Machine-learning estimates, not calculations

Compound & Method & Separation work [J/m^2] \\
\hline
Fm-3m Na₂O (110) on Pn-3m SiC₂N₄ (110) & ML-predicted r2SCAN+rVV10 & 0.69 \\
Fd-3m NdPt₂ (110) on I4/m Hf₅Te₄ (110) & ML-predicted r2SCAN+rVV10 & 2 \\